material=NaP(HS2)2, property=ML-estimated second-order elastic constant C33, value=22 GPa